The numbers that follow are not calculations or measurements: all are machine-learned estimates of what the specified method would give. Some random noise has been added.

If you need the binding energy of the complex (energy released on pairing) for neutral pair from neutral constituents for the complex formed by an Au interstitial and a Zr interstitial in zinc blende Si0.5Ge0.5 (ordered alloy structure), surrogate HSE06 gives 1.7 eV.
Turning to an interstitial tungsten atom attached to a single SnV defect in diamond-cubic germanium, the surrogate HSE06 trap binding energy (last interstitial only, all species neutral, positive if trapped) amounts to about 2.74 eV.
For an interstitial sulfur atom added to the vacancy-dopant cluster P2V in germanium (Ge) (remark: all defects neutral), the surrogate HSE06 binding energy of the added interstitial is 2.2 eV.
When Se on Ge's site next to vanadium on Ge's site in diamond-cubic Ge (Fd-3m) is treated with surrogate HSE06, the Eb (positive means attraction) for neutral defects is about 1.3 eV.
Density functional theory with surrogate HSE06 puts the binding energy of the complex (positive = bound) for neutral defects for Ga on Si's site next to Pd on Si's site in zinc-blende SiGe (F-43m, an ordered alloy) at 0.5 eV.
For the binding energy (energy cost of separating the pair) for neutral defects for the (Ta_Ge–Zrᵢ) defect complex in zinc blende Si₀.₅Ge₀.₅ (an ordered alloy), the surrogate HSE06 value is about 2.1 eV.
If surrogate HSE06 is used for the vacancy-centred Be2N2V cluster in diamond-cubic germanium (remark: all defects neutral), the resulting total cluster binding energy is about 4.2 eV.
Based on surrogate HSE06, the binding energy (positive if they attract) (between neutral defects) for the F_{i}-N_{i} associate in Ge (germanium) is estimated at 1.9 eV.
What does surrogate HSE06 give for the cumulative binding energy of the vacancy-dopant cluster BiC3V in α-germanium (remark: all defects neutral)? 2.60 eV.
Next is a complex of a magnesium substitutional on silicon and a tantalum substitutional on silicon (Mg_Si–Ta_Si) in zinc-blende SiGe (alloy in an ordered configuration), where surrogate HSE06 puts the binding energy (neutral pair from neutral constituents, > 0 is attractive) at about 1.57 eV.
The surrogate HSE06 result for the Eb (neutral pair from neutral constituents, isolated defects minus complex) of Hf on Ge's site next to Te on Ge's site in diamond-cubic Ge (Fd-3m) is about 1.2 eV.
When the (Ca_Si + Ru_i) complex in silicon is treated with surrogate HSE06, the binding energy for neutral pair from neutral constituents (positive if bound) is 2.8 eV.
The surrogate HSE06 functional places the cluster binding energy (isolated neutral vacancy and dopants minus the neutral cluster) for the Ga2Zn2V cluster in diamond-cubic germanium (Fd3̄m, cubic) at 3.2 eV.
Method: surrogate HSE06; property: pair binding energy (neutral defects, isolated defects minus complex); structure: the complex formed by a fluorine interstitial defect and a silver substitutional in α-Ge; value: 0.67 eV.
The surrogate HSE06 functional places the interstitial trapping energy (energy before capture minus energy after, neutral charge states throughout) for one molybdenum atom in an interstitial position held at a dopant-vacancy complex of composition Al4V in diamond-cubic Ge at 2.5 eV.
Checked the surrogate HSE06 E$_{b}$ (neutral defects, positive if bound) for a defect pair of niobium substituting for germanium and chromium substituting for silicon in zinc-blende GeSi (an ordered alloy) and got 2.4 eV.
Going by surrogate HSE06, the total binding energy (fully separated minus clustered, neutral charge states throughout) for the vacancy-centred SeZn2V cluster in α-Ge should be 4.24 eV.
